1. orthorhombic MnFe(AsO$_4$)$_2$ (space group Pmn2$_1$), (1 0 0) surface plane, from the bulk band edges: ML-r2SCAN+U ionization potential 8.17 eV
2. orthorhombic Ag$_2$FeSnSe$_4$ (space group Ima2), (3 1 0) surface plane, from the bulk band edges: ML-HSE ionization potential 5.92 eV
3. triclinic Na$_5$Co$_3$F$_{12}$ (space group P$\bar{1}$), (0 0 1) surface plane, from the bulk band edges: ML-r2SCAN+U ionization potential 5.67 eV
4. Zn3Al2P4 (space group Pnma), (101) surface, from the bulk band edges: ML-HSE ionization potential 5.23 eV
5. orthorhombic YAuSe$_2$ (space group Pbcm), (1 1 0) surface plane, from the bulk band edges: ML-r2SCAN+rVV10 ionization potential 5.68 eV
6. monoclinic YIn$_7$N$_8$ (space group Cm), (0 1 0) surface plane, from the bulk band edges: ML-HSE ionization potential 5.41 eV
7. LiHfO2 (space group P63/mmc), (10-11) surface, from the bulk band edges: ML-HSE ionization potential 3.42 eV
8. CaAl2C2 (space group P-3m1), (10-10) surface, from the bulk band edges: ML-HSE ionization potential 2.55 eV
9. K2HgO2 (space group I4/mmm), (001) surface, from the bulk band edges: ML-HSE ionization potential 4.01 eV
10. C8H6CuN8 (space group C2/c), (11-1) surface, from the bulk band edges: ML-HSE ionization potential 7.22 eV
11. hexagonal SrV$_4$O$_{11}$ (space group P6$_3$22), (10$\bar{1}$0) surface plane, from the bulk band edges: ML-r²SCAN ionization potential 8.64 eV
12. tetragonal yttrium orthophosphate (space group I4$_1$/acd), (1 0 1) surface plane, from the bulk band edges: ML-r²SCAN ionization potential 5.90 eV